Calculated results with some random noise added

## monoclinic HfO2, substitutional Sc on the Hf sublattice next to Si at a Hf site
approximate HSE06 results
ε(-1/-2) − E_V: 4.61 eV